Estimates from a network trained on simulations for known or invented materials (not simulated directly):

With ML-PBEsol, we obtain for lithium superoxide (LiO2) (space group R-3m) a compression modulus of 60 GPa.
Calculations on NH4In4IBr4 (space group Cm) with ML-r2SCAN+rVV10 yield a compression modulus of 16.8 GPa.
Calculations on Er3Cu3AlSi2 (space group Cmc21) with ML-r2SCAN yield a compression modulus of 100 GPa.
With ML-r2SCAN, we obtain for La5CuPt3 (space group P63/mcm) a compression modulus of 65 GPa.